Approximate values from a learned model for materials that may not exist

[ML-DFT-r2SCAN] triclinic FeInMg4Li4N6 (space group P-1, No. 2): formation energy = -0.61 eV/atom